Predictions of a model fitted to DFT for real and hypothetical materials (not calculations).

[ML-r²SCAN+rVV10 with HSE06 band edges] monoclinic TaAs2(10-1) on an orthorhombic BaCu2Se2(100) substrate (remark: this method failed a lab check): ΦBp = 0.58 eV
[ML-r²SCAN+rVV10 with HSE06 band edges] hexagonal MoC(10-11) on an orthorhombic Sr2Ta2O7(010) substrate (remark: this method failed a lab check): ΦBp = 4.38 eV
[ML-r²SCAN+rVV10 with HSE06 band edges] orthorhombic Cu3Sn(100) on a hexagonal YCuO2(10-10) substrate (remark: this method failed a lab check): ΦBp = 1.91 eV
[ML-r²SCAN+rVV10 with HSE06 band edges] Fm-3m Pt(100) on P4/nmm PrOCl(001) (remark: this method failed a lab check; 4f levels left out): ΦBp = 3.06 eV
[ML-r²SCAN+rVV10 with HSE06 band edges] Cmcm Nb2B3(111) on Pbcn MgTe2O5(010) (remark: this method failed a lab check): ΦBp = 1.52 eV
[ML-r²SCAN+rVV10 with HSE06 band edges] P63/mmc Tb(10-10) on Fm-3m SrS(100) (remark: this method failed a lab check; 4f levels left out): ΦBp = 3.23 eV
[ML-r²SCAN+rVV10 with HSE06 band edges] cubic Pd(100) on a rhombohedral RbNdS2(0001) substrate (remark: this method failed a lab check; 4f levels left out): ΦBp = 0.34 eV
[ML-r²SCAN+rVV10 with HSE06 band edges] rhombohedral PtCoO2(0001) on a cubic Bi4Si3O12(110) substrate, lattice match 2 (remark: this method failed a lab check): ΦBp = 2.29 eV
[ML-r²SCAN+rVV10 with HSE06 band edges] trigonal TiTe2(0001) on a rhombohedral YOF(0001) substrate (remark: this method failed a lab check): ΦBp = 2.38 eV
[ML-r²SCAN+rVV10 with HSE06 band edges] P63/mmc Cr2AlC(0001) on Fm-3m AgBr(110), fit 2 (remark: this method failed a lab check): ΦBp = 1.67 eV
[ML-r²SCAN+rVV10 with HSE06 band edges] cubic NdS(100) on an orthorhombic Zn2SnO4(010) [spinel (110)] substrate (remark: this method failed a lab check; 4f levels left out): ΦBp = 2.86 eV
[ML-r²SCAN+rVV10 with HSE06 band edges] cubic YNi2(100) on a cubic Mg3P2(110) substrate (remark: this method failed a lab check): ΦBp = 1.92 eV